Wherever a method is named below, the value is a machine-learned estimate of what it would give, not a calculation or measurement. Some random noise has been added.

The short answer is that the ML-predicted HSE binding energy (positive if they attract) (between neutral defects) for interstitial gold neighboring a gold substitutional on gallium (Au(i)–Au(Ga)) in beta-Ga2O3 is 1.02 eV.
Within the ML-predicted r²SCAN approximation, the relaxed separation work (lower of the values for leaving the impurity on the film or on the substrate) for the interface between Os(0001) and Pd2Si(11-21) containing oxygen impurities at 9.4e14 cm⁻² (remark: not checked against measurements) takes the value about 1.5 J/m^2.
Method: ML-predicted r²SCAN; property: interface segregation energy (lowest-energy interface site minus semiconductor bulk site); structure: an interface between Ba0.8La0.2O1.1 and Si(100) containing an extra scandium atom between lattice sites (remark: an idealized interface; a learned potential made the glass); value: -1.6 eV.
Entry for an overlayer of Pt(111) on corundum-type Al2O3(0001) with nitrogen impurities at 3.8e14 cm⁻² at the buried interface (remark: this method failed a lab check: a work of adhesion's change between two substrates): ML-predicted r2SCAN+rVV10 relaxed work of separation = 0.9 J/m^2.
Entry for a single niobium interstitial at the interface that SiGe(100) forms with TaNi2 (relaxed from COD 1522278) (remark: an idealized interface): ML-predicted r²SCAN bulk-to-interface segregation energy = -2.6 eV.
The ML-predicted r2SCAN+rVV10 value of the relaxed work of separation (impurity left on the energetically preferred surface) for the In(101)/baddeleyite-type ZrO2(111) boundary decorated with 13.5 hydrogen atoms per square nanometre (remark: this method failed a lab check: a work of adhesion's change between two substrates) is 0.6 J/m^2.
We report the ML-predicted HSE neutral-state binding energy for the first-neighbour pair formed by fluorine occupying one Mo site and an adsorbed zirconium atom in ML MoTe2 as about 4.6 eV.
With exchange and correlation described by ML-predicted HSE, the association energy (neutral pair from neutral constituents, isolated defects minus complex) for interstitial F next to interstitial Ti in ceria (CeO2) (Fm-3m) is 2.67 eV.
Turning to Cu(111) on NiGe(011) with 4.2 atoms of oxygen per square nanometre between them (remark: not checked against measurements), the ML-predicted r²SCAN relaxed separation energy per unit area amounts to 1.7 J/m^2.
The ML-predicted HSE prediction for the complex binding energy for neutral defects (positive means attraction) of a pair made of interstitial Ag and a Sr substitutional in diamond-cubic germanium (Fd-3m) is about 2.5 eV.
